ML estimates for materials that may not exist (not calculations):

ML-r2SCAN predicts that Ho3AlC3 (space group Pmma) (remark: 4f levels left out) has an estimated band-gap energy of 0.00 eV.
ML-HSE06 + spin-orbit coupling predicts that In0.1875Ga0.8125As0.5625P0.4375/In0.375Ga0.625As0.625P0.375 on AlP0.8125Sb0.1875(001) (remark: this method failed a lab check) has a valence band lineup (first layer measured from the second layer) of -0.13 eV.